Machine-learning estimates, not calculations

Calculations on a film of lanthanum(0001) (P6_3/mmc) on HfRu(100) (Pm-3m) with surrogate r2SCAN+rVV10 yield a work of separation of 4.2 J/m².